{"formula": "Cs2LiAsI6", "sg": "Fm-3m", "case": "(111) face", "xc": "ML-r²SCAN+rVV10", "ionization energy [eV]": 5.60}